Rough figures, taken from calculations and perturbed at random

compound  system  theory  result
theta-Al2O3  single O vacancy in the first coordination shell of the O vacancy  approximate HSE06  location of ε(0/-1) above the valence band edge 6.33 eV
baddeleyite-type HfO2  In_Hf-V_O complex  approximate HSE06  +1/-1 thermodynamic level (from VBM) 3.83 eV
wurtzite GaN  nearest-neighbor pair of carbon substituting for nitrogen and carbon replacing a gallium atom  approximate HSE06  transition level above valence band (+1/0) 0.79 eV